Properties predicted by machine learning for materials that may not exist.

Compound, Space group, Functional, Optical permittivity ε_opt
Ag₂VTaO₆, Fm3̄m, ML-HSE06, 7.18